# Approximate values from a learned model for possibly hypothetical materials

When amorphous SiO2/HfO2 with an oxide layer of 75% Sr and 25% Sc is calculated with ML-r²SCAN (remark: a learned potential made the glass; this method failed a lab check; the HfO2 is largely crystalline), the V$_t$ shift is -0.96 V.
We ran ML-r²SCAN on amorphous SiO2/HfO2 with an oxide layer of 75% Bi and 25% Ge (remark: a learned potential made the glass; this method failed a lab check; the HfO2 is largely crystalline) and found that its V$_t$ shift is -0.62 V.
When SiO$_2$/HfO$_2$ (amorphous, oxide dipole layer with Sr/Y = 75/25) is calculated with ML-r²SCAN (remark: a learned potential made the glass; this method failed a lab check; the HfO2 is largely crystalline), the V$_t$ shift is -1.01 V.
We ran ML-r²SCAN on SiO$_2$/HfO$_2$ (amorphous, oxide dipole layer with Sm/Sc = 75/25) (remark: a learned potential made the glass; this method failed a lab check; the HfO2 is largely crystalline) and found that its V$_t$ shift is -0.42 V.
When SiO$_2$/HfO$_2$ (amorphous, oxide dipole layer with Sr/Ce = 75/25) is calculated with ML-r²SCAN (remark: a learned potential made the glass; this method failed a lab check; the HfO2 is largely crystalline), the V$_t$ shift is -0.91 V.
When amorphous SiO2/HfO2 with an oxide layer of 75% Bi and 25% Lu is calculated with ML-r²SCAN (remark: a learned potential made the glass; this method failed a lab check; the HfO2 is largely crystalline), the V$_t$ shift is -0.62 V.
We ran ML-r²SCAN on SiO$_2$/HfO$_2$ (amorphous, oxide dipole layer with Sn/Zr = 75/25) (remark: a learned potential made the glass; this method failed a lab check; the HfO2 is largely crystalline) and found that its V$_t$ shift is -0.06 V.
When amorphous SiO2/HfO2 with an oxide layer of 75% V and 25% In is calculated with ML-r²SCAN (remark: a learned potential made the glass; this method failed a lab check; the HfO2 is largely crystalline), the V$_t$ shift is -0.18 V.
We ran ML-r²SCAN on SiO$_2$/HfO$_2$ (amorphous, oxide dipole layer with Pr/Ac = 75/25) (remark: a learned potential made the glass; this method failed a lab check; the HfO2 is largely crystalline) and found that its V$_t$ shift is -0.62 V.
When SiO$_2$/HfO$_2$ (amorphous, dipole layer: Gd oxide) is calculated with ML-r²SCAN (remark: a learned potential made the glass; this method failed a lab check; the HfO2 is largely crystalline), the V$_t$ shift is -0.45 V.
We ran ML-r²SCAN on SiO$_2$/HfO$_2$ (amorphous, oxide dipole layer with Sn/In = 75/25) (remark: a learned potential made the glass; this method failed a lab check; the HfO2 is largely crystalline) and found that its V$_t$ shift is -0.04 V.
When amorphous SiO2/HfO2 with an oxide layer of 50% Ca and 50% Gd is calculated with ML-r²SCAN (remark: a learned potential made the glass; this method failed a lab check; the HfO2 is largely crystalline), the V$_t$ shift is -0.69 V.